Properties predicted by machine learning for known or invented materials (not simulated directly):

CaSb<sub>2</sub>RuO<sub>8</sub> in P2/m, at 300 K
functional: ML-r2SCAN
κ<sub>lat</sub> without phonon-isotope scattering: 16.0 W/(m·K)

ordered In<sub>0.25</sub>Ga<sub>0.75</sub>Te in I422
functional: ML-r²SCAN and r²SCAN+rVV10
ε<sub>∞</sub>: 16.0

TmGdO<sub>3</sub> in Pmmm, interstitial Gd (Gd<sub>i</sub>)
functional: ML-HSE06
remark: further charges may be stable; 4f levels left out
(0/+1) donor level above the valence band: 4.86 eV

Mg in P63/mmc, dilute Al solute
functional: ML-r2SCAN
E<sub>sol</sub> relative to the pure solute element: -0.04 eV

MgGdNi<sub>2</sub>O<sub>6</sub>(010) surface in Pmn2<sub>1</sub>
functional: ML-r2SCAN
surface energy per unit area: 1.46 J/m²

amorphous Ti77Ge23 oxide
functional: ML-r²SCAN with HSE06's shift
remark: a learned potential made the glass; this method failed a lab check
estimated Tauc gap energy E<sub>T</sub>: 4.14 eV

B-terminated Mo<sub>2</sub>B (001) (CuAl2 structure) covered by Tl (0001)
functional: ML-r²SCAN+rVV10
remark: this method failed a lab check
ideal work of separation: 1.54 J/m²

TaCr<sub>2</sub>SnC<sub>2</sub>(0001) surface in P6<sub>3</sub>/mmc
functional: an ML model of the study of adsorption in HSE06+D4 (starting from r²SCAN's structures)
energy change on hydrogen adsorption using the HSE06 hybrid functional with Grimme's D4 dispersion: -1.06 eV

GePd<sub>6</sub>O<sub>8</sub>(110) surface in Pm-3
functional: ML-r2SCAN
WF: 5.33 eV

a-SnO<sub>2</sub>-In<sub>2</sub>O<sub>3</sub>-WO<sub>3</sub> (molar ratio 59.9:27.4:12.7)
functional: ML-r²SCAN+rVV10
remark: a learned potential made the glass
mass density (ρ): 6.78 g/cc

ScAg on BeTe(001)
functional: ML-r2SCAN
γ<sub>int</sub>: -0.38 J/m²

ordered BeSnAs<sub>0.5</sub>P<sub>1.5</sub> in P4<sub>2</sub>/mcm
functional: ML-HSE06 with spin-orbit coupling where it matters, over all directions
CBM effective mass: 0.33 mₑ

β-(Al<sub>x</sub>Ga<sub>1−x</sub>)<sub>2</sub>O<sub>3</sub> (x = 0.25)/β-Al<sub>0.5</sub>In<sub>0.25</sub>Ga<sub>1.25</sub>O<sub>3</sub> heterojunction grown on β-Al<sub>0.5</sub>In<sub>0.5</sub>GaO<sub>3</sub>(−201)
functional: an ML model of a dielectric-dependent hybrid+SOC
remark: this method failed a lab check
conduction band offset ΔE<sub>c</sub> (positive if lower in the first layer): 0.00 eV

Mg2AuF5 in C2/c
functional: ML-r²SCAN0
remark: without LO-TO splitting
highest Γ-point phonon frequency: 573 1/cm

Cs<sub>2</sub>PbCl<sub>6</sub> (100) on a CuGaO<sub>2</sub> (01-12) substrate
functional: ML-r²SCAN+rVV10 with HSE06 band edges
valence band offset ΔE<sub>v</sub> (positive if lower in the substrate): -1.43 eV

TiRhAl(100) surface in Pnma
functional: ML-r2SCAN
WF: 3.57 eV

Li<sub>8</sub>N<sub>2</sub>Te in I4<sub>1</sub>md, Sb substituting for Te (SbTe)
functional: ML-DD-RSH-CAM
remark: further charges may be stable
(-1/0) acceptor level above the valence band: 1.29 eV

Si<sub>16</sub>C<sub>15</sub>O in Pm
functional: ML-r2SCAN
ε<sub>∞</sub>: 6.52

Al4GeP3 in P-43m
functional: ML-r2SCAN
plasma frequency ω<sub>p</sub>: 3.05 eV

Cu<sub>2</sub>SnF<sub>5</sub>(001) surface in Cmcm
functional: ML-r2SCAN
WF: 4.87 eV

double perovskite Ca<sub>3</sub>TeO<sub>6</sub>
functional: ML-r²SCAN, quasi-harmonic to first order
α<sub>V</sub>/3 at 300 K (r2SCAN): 9.2 ppm/°C

a-B<sub>67</sub>C<sub>25</sub>N<sub>8</sub> (2.161 g/cm3)
functional: ML-r²SCAN+rVV10
remark: a learned potential made the glass
formation energy: 0.16 eV per atom

triclinic KGdMo<sub>2</sub>O<sub>8</sub>(010) surface
functional: ML-r²SCAN+U
IP: 5.98 eV

TaRhCo6 in P4/mmm
functional: ML-r2SCAN
plasma frequency ω<sub>p</sub>: 4.02 eV

Au5SiAs in P4/mmm
functional: ML-r2SCAN
ΔH<sub>f</sub>: 0.11 eV per atom

Sr<sub>2</sub>PbO<sub>4</sub> in Pbam
functional: ML-r²SCAN and r²SCAN+rVV10
low-frequency dielectric constant: 13.5

BaLaMgRuO<sub>6</sub> in I-4, neutral O monovacancy (VO), O-rich
functional: ML-r2SCAN
E<sub>form</sub>: 3.98 eV

Cs<sub>4</sub>KReO<sub>6</sub>(11-20) surface in P3m1
functional: ML-r2SCAN
IP: 2.93 eV

Pnnm FeSe2(010) on Imm2 SrSi6N8(010)
functional: ML-r²SCAN+rVV10
remark: this method failed a lab check
ideal work of separation: 1.33 J/m²

interface between crystalline MoZn and a-ZrO<sub>2</sub>
functional: ML-r2SCAN
remark: a learned potential made the glass; this method failed a lab check
effective work function: 3.93 eV

CoPtP in P4/nmm, neutral Co monovacancy (VCo), Co-rich
functional: ML-r2SCAN
E<sub>form</sub>: 0.67 eV

LaScO<sub>3</sub>/LaSc<sub>x</sub>In<sub>1−x</sub>O<sub>3</sub> (x = 0.25) heterojunction grown on Sr<sub>0.5</sub>Ca<sub>0.5</sub>ZrO<sub>3</sub>(001)
functional: an ML model of a dielectric-dependent hybrid+SOC
remark: this method failed a lab check
conduction band offset ΔE<sub>c</sub> (positive if lower in the first layer): -0.54 eV